Output of a DFT surrogate (not calculations).

- La$_3$ZnCrS$_7$ [P6$_3$, No. 173], at T = 300 K: ML-r2SCAN phononic part of the thermal conductivity 2.0 W m⁻¹ K⁻¹
- W$_2$FeC [P6$_3$/mmc, No. 194]: ML-r2SCAN magnitude of the spin polarization at the Fermi level 1 %
- FeTl2La6 [P-1]: ML-r2SCAN 550 nm reflectance 57 %
- La$_3$Y$_3$Bi$_2$S$_{12}$ [Pa$\bar{3}$, No. 205]: ML-r2SCAN+SOC valence-band spin splitting Δ$_v$ 0.0 meV